Estimated by a model fitted to DFT

When SrF₂ (110) with a NaBr (100) overlayer is calculated with ML-estimated r²SCAN+rVV10, the work of separation is 0.33 J m⁻².